Within ML-r²SCAN, crystalline AgRu on amorphous Al2O3 (remark: a learned potential made the glass) is found to have a work of adhesion Wad for rigid separation of 0.8 J/m².
Within ML-HSE06, the point defect V_Te^{0} in tetragonal Ag2InGaTe4 (I-4) (Te-rich limit) is found to have a formation enthalpy of 2.2 eV.
Within ML-r²SCAN, a neutral Pt vacancy in Ca5Pt3 (I4/mcm) (Pt-rich) is found to have a formation enthalpy of 2.2 eV.
CuCo4GaSe8 (F-43m) (at 300 K) was studied in ML-r2SCAN+rVV10, where its phonon thermal conductivity of the isotopically pure crystal equals 14 W m⁻¹ K⁻¹.